1. ordered K<sub>0.8</sub>Na<sub>1.2</sub>ReH<sub>9</sub> (R-3m): ML-r²SCAN shifted to the HSE06 gap refractive index n (λ → ∞) 1.78
2. NaGe4N3 (Im-3m): ML-r²SCAN shifted to the HSE06 gap refractive index n (λ → ∞) 2.87
3. LaCuOSe (P4/nmm): ML-r²SCAN shifted to the HSE06 gap refractive index n (λ → ∞) 2.58
4. Ca1 Cl2 F1 Rb1 (P4/mbm): ML-r²SCAN+rVV10 shifted to the HSE06 gap refractive index n (λ → ∞) 1.578
5. Ag1 H8 N3 O5 Si12 (P-1): ML-r²SCAN+rVV10 shifted to the HSE06 gap refractive index n (λ → ∞) 2.00
6. Ce1 Cl5 F4 K2 Tl1 (P2<sub>1</sub>/m): ML-r²SCAN+rVV10 shifted to the HSE06 gap refractive index n (λ → ∞) 1.75
7. Ca1 O6 Sc2 Sn1 (R3): ML-r²SCAN+U shifted to the HSE06 gap refractive index n (λ → ∞) 1.94
8. Bi1 Mg2 O6 Sc1 (P-1): ML-r²SCAN+U shifted to the HSE06 gap refractive index n (λ → ∞) 2.01
9. Co5 Fe1 O8 (F-43m): ML-r²SCAN+U shifted to the HSE06 gap refractive index n (λ → ∞) 2.39
10. At1 Br1 K2 (P3m1): ML-r²SCAN+rVV10 shifted to the HSE06 gap refractive index n (λ → ∞) 1.72
11. Fe2As2H34C29O10 (I41md): ML-r²SCAN+rVV10 shifted to the HSE06 gap refractive index n (λ → ∞) 1.71
12. Br3 Cd1 Cl1 Cs2 (Immm): ML-r²SCAN+rVV10 shifted to the HSE06 gap refractive index n (λ → ∞) 1.77